Surrogate-model predictions

- P42/mnm CoGa3(100) on Fm-3m YSe(100): ML-r2SCAN+rVV10 ideal work of separation 1.5 J m-2
- Mo2C(111) with a Pt(111) overlayer: ML-r2SCAN+rVV10 ideal work of separation 4.6 J m-2
- La2O2Se(0001) with a RuAl(100) overlayer: ML-r2SCAN+rVV10 (remark: this method failed a lab check: work of separation) ideal work of separation 1.9 J m-2
- Pm-3m RbAu(100) on P-4m2 InGaP2(100) [zincblende (110)]: ML-r2SCAN+rVV10 ideal work of separation 1 J m-2
- PtTe(0001) with a ZrGe(001) overlayer: ML-r2SCAN+rVV10 ideal work of separation 1.4 J m-2
- cubic ZrO2(111) with a HfIr3(111) overlayer: ML-r2SCAN+rVV10 (remark: this method failed a lab check: work of separation) ideal work of separation 1.6 J m-2
- F-43m TiPtGe(100) on Fm-3m PbSe(100): ML-r2SCAN+rVV10 ideal work of separation 1.7 J m-2
- ZnF2(100) with a SrHg(111) overlayer: ML-r2SCAN+rVV10 (remark: this method failed a lab check: work of separation) ideal work of separation 1.4 J m-2
- Rh(111)–antifluorite-type Li2O(110) interface: ML-r2SCAN+rVV10 (remark: this method failed a lab check: a work of adhesion's change between two substrates) ideal work of separation 1.5 J m-2
- Na(110)–Ga2O3(100) (β-gallia type) interface: ML-r2SCAN+rVV10 (remark: this method failed a lab check: a work of adhesion's change between two substrates) ideal work of separation 0.8 J m-2
- I41md TaAs(001) on Fm-3m Rb2PtCl6(100): ML-r2SCAN+rVV10 (remark: this method failed a lab check: work of separation) ideal work of separation 0.2 J m-2
- SnWO4(010) with a Ta2O5(100) overlayer: ML-r2SCAN+rVV10 ideal work of separation 0.8 J m-2
- ZnSe2(110) with a NbAs(001) overlayer: ML-r2SCAN+rVV10 (remark: this method failed a lab check: work of separation) ideal work of separation 2.9 J m-2
- rhombohedral MoS2(0001) with a body-centered cubic W(110) overlayer: ML-r2SCAN+rVV10 (remark: this method failed a lab check: work of separation) ideal work of separation 1.5 J m-2
- I4/mmm Gd2BiO2(103) on I4/mcm CuAl2(101): ML-r2SCAN+rVV10 ideal work of separation 1.3 J m-2
- NaHoS2(10-11) with a SrH2(100) overlayer: ML-r2SCAN+rVV10 ideal work of separation 0.7 J m-2
- TiSi(001) with a Cu(110) overlayer: ML-r2SCAN+rVV10 ideal work of separation 2.9 J m-2
- Mg2Sn(110) with a SnF3(110) overlayer: ML-r2SCAN+rVV10 ideal work of separation 1.8 J m-2
- AlB2(0001) with a Gd2BiO2(101) overlayer: ML-r2SCAN+rVV10 ideal work of separation 1.8 J m-2
- I4/mmm Bi2O2Se(101) on I222 Ag2BaSnS4(001): ML-r2SCAN+rVV10 ideal work of separation 0.4 J m-2
- Ta3AlC2(0001) with a LuMg(110) overlayer: ML-r2SCAN+rVV10 ideal work of separation 3.4 J m-2
- GaO2H(100) with a HfC(100) overlayer: ML-r2SCAN+rVV10 (remark: this method failed a lab check: work of separation) ideal work of separation 0.7 J m-2
- BaZnO2(10-10) with a SrZnO2(001) overlayer: ML-r2SCAN+rVV10 ideal work of separation 1.9 J m-2
- Na2Te(110) with an AlAs(110) overlayer: ML-r2SCAN+rVV10 ideal work of separation 0.5 J m-2
- HoTl(100) with a Nb3Te4(10-10) overlayer: ML-r2SCAN+rVV10 ideal work of separation 2.2 J m-2
- BaZrO3(100) with a Sr2TiO4(001) overlayer: ML-r2SCAN+rVV10 ideal work of separation 1.2 J m-2
- RbLaO2(10-14) with a Ni3Si(100) overlayer: ML-r2SCAN+rVV10 (remark: this method failed a lab check: work of separation) ideal work of separation 1 J m-2
- AgCuS(100) with a HoRh(100) overlayer: ML-r2SCAN+rVV10 (remark: this method failed a lab check: work of separation) ideal work of separation 2.6 J m-2
- Ta(110)–C(110) (diamond type) interface: ML-r2SCAN+rVV10 (remark: this method failed its lab check) ideal work of separation 6 J m-2
- In(110) with an Os(0001) overlayer: ML-r2SCAN+rVV10 ideal work of separation 3 J m-2
- I4/mmm Pt2Si(112) on P6/mmm ThIr5(10-10): ML-r2SCAN+rVV10 ideal work of separation 3.5 J m-2
- β-Co(111) with a Mg(10-11) overlayer: ML-r2SCAN+rVV10 ideal work of separation 2.7 J m-2